Surrogate-model predictions for known or invented materials (not simulated directly).

formula	space group	functional	predicted Eg [eV]
cadmium aluminate	P31m	ML-GW (G₀W₀@r²SCAN)	4.6